Machine-learning estimates, not calculations

- I4/m Nb5Te4(110) on Pnnm FeSe2(010): surrogate r2SCAN+rVV10 (remark: this method failed a lab check: work of separation) work of separation 0.62 J/m^2
- RuAl(110) on Ti2N(111): surrogate r2SCAN+rVV10 (remark: this method has passed no lab check, and failed one on pairs that react) work of separation 3.66 J/m^2